intermetallic Hf2Al3Ni2Ir4 in Fmm2, #42 by ML-DFT (r2SCAN) -> bulk modulus K 213 GPa
Pb6Sb2O13 in Imm2 by ML-r2SCAN+U and HSE06 -> ε∞ 5.21
Y0.68Hf0.11Si0.12La0.09O1.61 glass by ML-DFT (r2SCAN) (remark: a learned potential made the glass) -> static dielectric constant 17.8
Li3MnAlTe4 in P-3m1, Li migration by the interstitial mechanism, charge: 1, path: the easiest by ML-HSE06 on a learned potential's paths -> activation energy for migration 0.32 eV
In4B12SbAs8P7 in Pbcn by ML-DFT (r2SCAN) -> heat of formation -0.16 eV atom⁻¹
GeMoS5 in P1, #1 by ML-r2SCAN+rVV10 -> heat of formation -0.52 eV atom⁻¹
niobium disulfide/ML α-In2Se3 (octahedral indium down) by ML-r2SCAN+rVV10 -> unrelaxed W_sep 0.27 J m-2
CuGa2 on Si(111), with segregated Pt by ML-r2SCAN with HSE06 band edges (remark: this method failed a lab check) -> Schottky barrier Φn 0.64 eV
Zr0.59Al0.25B0.12Si0.04O1.81 glass by ML-r2SCAN+rVV10 (remark: a learned potential made the glass) -> formation energy per atom -3.40 eV atom⁻¹
amorphous Si58La29Y13 oxide by ML-DFT (r2SCAN) (remark: a learned potential made the glass) -> formation energy per atom -3.29 eV atom⁻¹
Ca3Ge4 (calcium germanide) in P6_3/m, #176, N_Ge by ML-DD-RSH-CAM (remark: further charges may be stable) -> (0/-1) charge transition level above the VBM 0.55 eV
In0.8125Ga0.1875As0.875Sb0.125/ZnTe on In0.875Al0.125As(001) by ML-HSE06+SOC (remark: this method failed a lab check) -> band offset CBM(second layer) − CBM(first layer) 1.52 eV
protactinium diphosphide(101) surface in P4/nmm, #129 by ML-DFT (r2SCAN) -> electron work function 4.66 eV
Y3SbS2 in Immm, (110) surface by ML-r2SCAN+rVV10 -> surface energy γ 0.84 J m-2
YPdSi3 (yttrium palladium silicide) in I4mm, #107, V_Si^{0}, Si-rich by ML-DFT (r2SCAN) -> E_form 0.37 eV
tantalum diselenide/ML tin monoxide by ML-r2SCAN+rVV10 with HSE06 band edges (remark: this method failed a lab check) -> Schottky barrier Φn 3.06 eV